Rough figures, taken from calculations and perturbed at random

Formula & System & Method & Acceptor level (0/-) above Ev [eV] \\
\hline
m-HfO2 & W-H pair (W(Hf)–H(i)) & approximate HSE06 & 4.56 \\